The numbers that follow are not calculations or measurements: all are machine-learned estimates of what the specified method would give. Some random noise has been added.

According to estimated r2SCAN, the segregation energy for substitutional B on the Si site located at the Si(001)/amorphous Ga0.9Al0.1O1.5 boundary (remark: an idealized interface; a learned potential made the glass) equals -0.20 eV.
Modelling an interstitial Mn atom added to a complex of one vacancy and one Si on adjoining lattice sites in Ge with estimated HSE06, one finds that the attachment energy (one extra neutral interstitial joining a neutral cluster, positive if bound) is 4.4 eV.
Applied to substitutional Ca on the Zr site adjacent to Ru substituting for Si in ZrSiO4 (I41/amd), estimated HSE06 gives the neutral-pair binding energy (positive when the pair is more stable than its separate neutral parts) as 2.1 eV.
Note that the estimated r2SCAN+rVV10 relaxed work of separation (impurity left on the energetically preferred surface) for Ti-ended 211 MAX-type Ti2AlC(0001) coated with Pb(111), with 12.4 O atoms per square nanometre at the boundary (remark: this method has passed no lab check, and failed one on pairs that react) is 0.66 J/m².
Estimated r2SCAN+rVV10 interfacial work of separation (both surfaces relaxed, impurity retained by the one that binds it more strongly) for MgF2(100) (rutile structure) covered first with 6.4e14 atoms/cm² of Al and then with NiAl(110) (remark: this method failed a lab check: a work of adhesion's change between two substrates): 0.6 J/m2.
According to estimated r2SCAN, the interfacial dopant segregation energy for an interface between alpha-FeSi2 (tetragonal) and Si(001) containing a single H interstitial (remark: an idealized interface) equals about -2.0 eV.
As for the vacancy-dopant cluster S2BiV in Si (Fd-3m), the total binding energy (energy released on assembling the neutral cluster from isolated neutral defects) with estimated HSE06 comes out at 7.3 eV.
With exchange and correlation described by estimated r2SCAN+rVV10, the work of separation (relaxed, with the impurity staying on whichever surface gives the lower energy) for Sb(0001) on Re-ended ReB2(0001) (rhenium diboride structure) with N impurities at 9.5e14 cm⁻² between them (remark: this method has passed no lab check, and failed one on pairs that react) is 0.6 J/m².
